# Output of a DFT surrogate for known or invented materials (not simulated directly)

ML-r²SCAN gives NbCrN deposited on GaN(0001) an interface energy E_int of 0.00 J m⁻².